Machine-learning estimates, not calculations

| Crystal | Symmetry | Case | Theory | Remark | Result |
|---|---|---|---|---|---|
| CdTe | F-43m | In migration by the interstitial mechanism, zinc-blende, charge +1 | ML-estimated r²SCAN | - | migration barrier 0.87 eV |
| c-silicon | - | silicon–silicon defect pair (Si_i–Si_i) | ML-predicted HSE06 | shallow levels aren't counted | (0/1+) CTL above the VBM 0.37 eV |
| sinoite (disilicon dinitride oxide) | - | vacancy–chlorine defect pair (V_N–Cl_N) | surrogate HSE06 | - | binding energy Eb for (Cl_N-V_N)^1+ from Cl_N^2+ + V_N^1- (positive means attraction) 2.84 eV |
| α-quartz silica | - | tin–arsenic defect pair (Sn_Si–As_O) | surrogate HSE06 | - | binding energy Eb for (As_O-Sn_Si)^0 from As_O^0 + Sn_Si^0 (positive means attraction) 0.85 eV |